These calculated values have been blurred a little, so none is exact.

Estimated E$_{rel}$ of an interstitial in bulk Si vs. the main interface site for N in place of Ge or Si at the interface of Ge on Si(001) (1.69×10¹⁴ per cm²) (remark: another sort of site lies lower) (approximate r2SCAN): -0.20 eV.
Note that the approximate r2SCAN energy at the substitutional site in the second Ge atomic layer relative to the main interface site for Se in place of Ge or Si at the interface of Si0.5Ge0.5 on Ge(001) (1.55×10¹⁴ per cm²) (remark: the alloy is an ordered stand-in) is 0.14 eV.
Within the approximate r2SCAN approximation, the energy difference ΔE (Ge site in the bulk-like region of Si$_{0.75}$Ge$_{0.25}$ minus main interfacial site) for a substitutional Be impurity (Ge or Si site) at the Si$_{0.75}$Ge$_{0.25}$-on-Si(001) interface (1.69×10¹⁴ per cm²) (remark: the alloy is an ordered stand-in) takes the value about 0.03 eV.
If approximate r2SCAN is used for a substitutional As impurity (Ge or Si site) at the Si$_{0.5}$Ge$_{0.5}$-on-Si(001) interface (1.69×10¹⁴ per cm²) (remark: the alloy is an ordered stand-in), the resulting total energy with the impurity replacing Si in the first atomic layer of Si minus that with it at the main interface site is 0.1 eV.
Approximate HSE06 | the Sc-for-Ga or Sc-for-In substitution at the heterointerface of In$_{0.5}$Ga$_{0.5}$As on (001)-oriented InP (1.43×10¹⁴ per cm²) | energy difference ΔE (In site in the bulk-like region of InP minus main interfacial site) | about 0.02 eV
For B in place of Al, Ga or In at the interface of In0.5Al0.5As on In0.5Ga0.5As(001) (1.44×10¹⁴ per cm²), the energy with respect to the main interfacial site when replacing aluminum in the first atomic layer of In$_{0.5}$Al$_{0.5}$As expected from approximate r2SCAN is about 0.09 eV.
For the energy at the substitutional site in the second Si atomic layer relative to the main interface site of a substitutional C impurity (Ge or Si site) at the Si$_{0.75}$Ge$_{0.25}$-on-Si(110) interface (1.19×10¹⁴ per cm²) (remark: the alloy is an ordered stand-in), approximate HSE06 yields about 0.04 eV.
When Sb_Si at the GaP/Si(001) heterointerface (1.69×10¹⁴ per cm²) is treated with approximate r2SCAN, the energy on the substitutional site in the interior of Si relative to the main interface site is -0.04 eV.
The predicted ΔE (interstitial in In$_{0.5}$Ga$_{0.5}$As interior minus main interface site) for Cl as an interstitial at the interface of In0.5Ga0.5As on InP(001) (1.43×10¹⁴ per cm²) (remark: a nearly equal site gives another shift), using approximate r2SCAN, is -0.10 eV.
